| crystal | theory | remark | formation energy [eV/atom] |
|---|---|---|---|
| C–H glass (46 at.% C and 54 at.% H, ρ = 1.715 g/cm³) | ML-r2SCAN+rVV10 | a learned potential made the glass | 0.0 |
| As₂₆Ge₁₉Se₅₅ glass | ML-r2SCAN+rVV10 | a learned potential made the glass | -0.1 |
| glassy Co₄₃Ni₅₀Y₇ | ML-DFT-r2SCAN | a learned potential made the glass | 0.0 |
| amorphous Al46Sn13Te41 | ML-r2SCAN+rVV10 | a learned potential made the glass | -0.3 |
| glassy Fe₈₂La₇Si₁₁ | ML-DFT-r2SCAN | a learned potential made the glass | 0.0 |
| C–H glass (61 at.% C and 39 at.% H, ρ = 1.718 g/cm³) | ML-r2SCAN+rVV10 | a learned potential made the glass | 0.2 |
| amorphous Pb49H51 at 1.873 g/cm³ | ML-r2SCAN+rVV10 | a learned potential made the glass | 0.0 |
| Ga₀.₄Zn₀.₃₃In₀.₂₇O₁.₃₃₅ glass | ML-r2SCAN+rVV10 | a learned potential made the glass | -1.8 |
| Al₆₆P₁₁Se₂₃ glass | ML-r2SCAN+rVV10 | a learned potential made the glass | -0.3 |
| Si₀.₆₅Al₀.₃Y₀.₀₅OxNy glass (N/(N+O) = 0.22) | ML-r2SCAN+rVV10 | a learned potential made the glass | -2.6 |
| Si₀.₇₇Mg₀.₂₃OxNy glass (N/(N+O) = 0.22) | ML-r2SCAN+rVV10 | a learned potential made the glass | -2.5 |
| B₁₇S₂₈Sb₅₅ glass | ML-r2SCAN+rVV10 | a learned potential made the glass | -0.1 |